# ML estimates for real and hypothetical materials

With ML-r2SCAN+rVV10, we obtain for tetragonal Cd2ZnMgS4 [No. 121] an enthalpy of formation of -1.04 eV/atom.
Calculations on La28Al21In7CoIr3 [Pm] with ML-DFT-r2SCAN yield an enthalpy of formation of -0.54 eV/atom.
Calculations on Sc6As3P2S [C2] with ML-DFT-r2SCAN yield an enthalpy of formation of -1.72 eV/atom.
Calculations on CoH10As4O16 [P-1] with ML-r2SCAN+U yield an enthalpy of formation of -1.25 eV/atom.
With ML-DFT-r2SCAN, we obtain for tetragonal Ta3Ho3Te4 [No. 129] an enthalpy of formation of -0.89 eV/atom.
With ML-r2SCAN+rVV10, we obtain for tetragonal BiNi2RaSb [No. 129] an enthalpy of formation of -0.43 eV/atom.
With ML-r2SCAN+U, we obtain for triclinic CeSc4O8H2Cl [No. 1] an enthalpy of formation of -3.21 eV/atom.
With ML-r2SCAN+rVV10, we obtain for Cs3KZnCdSn2 [C2/m] an enthalpy of formation of -0.27 eV/atom.
With ML-DFT-r2SCAN, we obtain for rhombohedral Pb2O3 [No. 167] an enthalpy of formation of -0.98 eV/atom.
Calculations on CoMnO2 [Pna21] with ML-r2SCAN+U yield an enthalpy of formation of -1.56 eV/atom.
Calculations on monoclinic Bi8Ga15NiP8 [No. 5] with ML-r2SCAN+rVV10 yield an enthalpy of formation of -0.15 eV/atom.
Calculations on tetragonal Pd3ReMg4 [No. 123] with ML-DFT-r2SCAN yield an enthalpy of formation of -0.38 eV/atom.
Calculations on cubic Sr3SnSb2Pt3 [No. 198] with ML-DFT-r2SCAN yield an enthalpy of formation of -1.03 eV/atom.
Calculations on Cd8Si7GeAs16 [P-1] with ML-r2SCANh yield an enthalpy of formation of -0.18 eV/atom.
Calculations on monoclinic Pd6Zn10Al5Mn3Pr4 [No. 8] with ML-DFT-r2SCAN yield an enthalpy of formation of -0.53 eV/atom.
With ML-DFT-r2SCAN, we obtain for orthorhombic CoZrH3 [No. 63] an enthalpy of formation of -0.40 eV/atom.